# Machine-learning estimates for real and hypothetical materials

We ran ML-r2SCAN on orthorhombic LaZnAl3 (Cmcm, #63) and found that its ħω_p is 3.73 eV.